# Properties predicted by machine learning for possibly hypothetical materials (not first-principles results)

## Pt3Si(10-1)/BaSnO3(100) interface
ML-r2SCAN+rVV10 with HSE06 band edges results
remark: this method failed a lab check
electron barrier: 0.00 eV

## Hf2Ni/F-terminated diamond(001) Schottky junction
ML-r2SCAN with HSE06 band edges results
remark: this method failed a lab check
electron barrier: 0.54 eV

## monoclinic CoAs2 in P21/c, point defect H_i, optimal growth conditions for forming the defect
ML-r2SCAN with HSE06 band edges results
remark: further charges may be stable
formation energy with Fermi level in mid gap: 1.48 eV

## cubic SrPt4Ag in F-43m
ML-DFT-r2SCAN results
estimated band gap: 0.00 eV

## stack of two NbS2Br2 monolayers
ML-r2SCAN+rVV10 results
remark: this method failed a lab check
work of separation: 0.224 J/m²

## monolayer ZrSe3 on ZrTe2
ML-r2SCAN+rVV10 results
unrelaxed work of separation: 0.28 J/m²

## rhombohedral LaMg2Cu2W2 in R-3m
ML-DFT-r2SCAN results
estimated band gap: 0.00 eV

## monoclinic GaAl3N4 in Pm, point defect Fe_Ga, optimal growth conditions for forming the defect
ML-r2SCAN with HSE06 band edges results
remark: further charges may be stable
formation energy with Fermi level in mid gap: 1.40 eV